Calculated results with some random noise added

With approximate DFT-HSE06, we obtain for substitutional Y on the Zr site neighboring substitutional C on the O site (Y_Zr–C_O) in HfZrO4 (Pc, no. 7) (ordered alloy) a pairing energy for n-type limit, E_F = E_c (energy cost of separating the pair) of -0.99 eV.
Calculations on a vacant O site neighboring substitutional Sn on the Si site (Va_O–Sn_Si) in low quartz (SiO2) with approximate DFT-HSE06 yield a pairing energy for neutral pair from neutral constituents (energy cost of separating the pair) of 2.31 eV.
With approximate DFT-HSE06, we obtain for a N antisite on the O site neighboring substitutional Al on the Si site (N_O–Al_Si) in Si2N2O (Cmc2_1, no. 36) a pairing energy for n-type limit, E_F = E_c (energy cost of separating the pair) of -1.58 eV.
Calculations on substitutional O neighboring substitutional Mg (O_C–Mg_C) in C (Fd-3m, no. 227) with approximate DFT-HSE06 yield a pairing energy for (Mg_C-O_C)¹⁺ formed from Mg_C⁰ + O_C¹⁺ (energy cost of separating the pair) of 5.38 eV.
With approximate DFT-HSE06, we obtain for substitutional Nb on the W site neighboring substitutional C on the S site (Nb_W–C_S) in 2H-WS2 a pairing energy for E_F = E_v + E_g/2 (energy cost of separating the pair) of -0.08 eV.
With approximate DFT-HSE06, we obtain for a vacant O site neighboring a vacant O site (Va_O–Va_O) in wurtzite ZnO (P6_3mc, no. 186) a pairing energy for neutral pair from neutral constituents (energy cost of separating the pair) of -0.17 eV.
Calculations on a F interstitial neighboring substitutional B on the Si site (F_i–B_Si) in zincblende SiGe (ordered alloy) with approximate DFT-HSE06 (remark: B_Si–F_i(0) can rearrange into a lower defect; B_Si–F_i can rearrange into a lower defect; B_Si(-1) can rearrange into a lower defect; F_i can rearrange into a lower defect) yield a pairing energy for E_F = E_v + E_g/2 (energy cost of separating the pair) of -0.1 eV.
Calculations on substitutional N on the O site neighboring substitutional Al on the Hf site (N_O–Al_Hf) in ferroelectric orthorhombic HfO2 with approximate DFT-HSE06 yield a pairing energy for (Al_Hf-N_O)¹⁻ formed from Al_Hf¹⁻ + N_O⁰ (energy cost of separating the pair) of 0.48 eV.
Calculations on Si on As's site next to a vacancy of As in zinc-blende GaAs (F-43m) with approximate DFT-HSE06 (remark: v_As can rearrange into a lower defect) yield a pairing energy for (Si_As-Va_As)²⁺ formed from Si_As¹⁻ + Va_As³⁺ (energy cost of separating the pair) of 0.62 eV.
Calculations on substitutional Zn on the In site neighboring substitutional Mg on the In site (Zn_In–Mg_In) in c-In2O3 with approximate DFT-HSE06 yield a pairing energy for (Mg_In-Zn_In)⁰ formed from Mg_In⁰ + Zn_In⁰ (energy cost of separating the pair) of 1.68 eV.
Calculations on Al on Si's site next to a vacancy of Si in 3C-SiC (F-43m) with approximate DFT-HSE06 (remark: Al_Si–v_Si(0) can rearrange into a lower defect; Al_Si–v_Si can rearrange into a lower defect; Al_Si(0) may not be converged; v_Si can rearrange into a lower defect) yield a pairing energy for neutral pair from neutral constituents (energy cost of separating the pair) of 0.29 eV.
Calculations on a Li interstitial neighboring substitutional In on the Ga site (Li_i–In_Ga) in β-Ga2O3 with approximate DFT-HSE06 yield a pairing energy for E_F = E_v + E_g/2 (energy cost of separating the pair) of -0.37 eV.
Calculations on a vacant O site neighboring substitutional F on the O site (Va_O–F_O) in ZrSiO4 (I4_1/amd, no. 141) with approximate DFT-HSE06 yield a pairing energy for (F_O-Va_O)¹⁺ formed from F_O¹⁺ + Va_O⁰ (energy cost of separating the pair) of 0.38 eV.
With approximate DFT-HSE06, we obtain for Be on Al's site next to interstitial H in zinc-blende AlAs (F-43m) a pairing energy for neutral pair from neutral constituents (energy cost of separating the pair) of 2.68 eV.
Calculations on substitutional N on the O site neighboring substitutional Mg on the Al site (N_O–Mg_Al) in rhombohedral perovskite LaAlO3 with approximate DFT-HSE06 yield a pairing energy for (Mg_Al-N_O)³⁺ formed from Mg_Al¹⁻ + N_O⁴⁺ (energy cost of separating the pair) of 1.21 eV.
Calculations on a vacancy of O next to a vacancy of O in α-quartz GeO2 (P3121) with approximate DFT-HSE06 (remark: v_O–v_O(+2) may not be converged) yield a pairing energy for (Va_O-Va_O)²⁺ formed from Va_O⁰ + Va_O²⁺ (energy cost of separating the pair) of 0.92 eV.
With approximate DFT-HSE06, we obtain for substitutional S on the N site neighboring substitutional Ga on the Al site (S_N–Ga_Al) in wurtzite AlN (P6_3mc, no. 186) a pairing energy for (Ga_Al-S_N)¹⁻ formed from Ga_Al⁰ + S_N⁰ + e⁻ (energy cost of separating the pair) of 0.21 eV.
With approximate DFT-HSE06, we obtain for substitutional Zn on the Al site neighboring substitutional N on the O site (Zn_Al–N_O) in corundum (Al2O3) (remark: the host may rearrange around N_O–Zn_Al(+3)) a pairing energy for (N_O-Zn_Al)³⁺ formed from N_O³⁺ + Zn_Al⁰ (energy cost of separating the pair) of 2.47 eV.
Calculations on a C interstitial neighboring substitutional Te (C_i–Te_Si) in diamond cubic Si (Fd-3m, no. 227) with approximate DFT-HSE06 (remark: the host may rearrange around Te_Si–C_i(+1)) yield a pairing energy for (Te_Si-C_i)¹⁺ formed from Te_Si¹⁺ + C_i⁰ (energy cost of separating the pair) of 1.18 eV.
Calculations on a H interstitial neighboring substitutional Na on the Zn site (H_i–Na_Zn) in zincblende ZnS with approximate DFT-HSE06 yield a pairing energy for (Na_Zn-H_i)⁰ formed from Na_Zn¹⁻ + H_i¹⁺ (energy cost of separating the pair) of 1.09 eV.
With approximate DFT-HSE06, we obtain for a vacant Ga site neighboring substitutional O on the N site (Va_Ga–O_N) in alpha-GaN a pairing energy for neutral pair from neutral constituents (energy cost of separating the pair) of 3.56 eV.
Calculations on substitutional Si on the B site neighboring an As antisite on the B site (Si_B–As_B) in cubic BAs with approximate DFT-HSE06 yield a pairing energy for neutral pair from neutral constituents (energy cost of separating the pair) of 0.27 eV.
With approximate DFT-HSE06, we obtain for a Zn antisite on the Ga site neighboring a Ga antisite on the Zn site (Zn_Ga–Ga_Zn) in InGaZnO4 (P2/m, no. 10) (ordered alloy) a pairing energy for p-type limit, E_F = E_v (energy cost of separating the pair) of -0.05 eV.
With approximate DFT-HSE06, we obtain for substitutional N on the O site neighboring substitutional Mg on the Zr site (N_O–Mg_Zr) in monoclinic ZrO2 (remark: the host may rearrange around N_O(+3)) a pairing energy for (Mg_Zr-N_O)¹⁺ formed from Mg_Zr²⁻ + N_O³⁺ (energy cost of separating the pair) of 2.81 eV.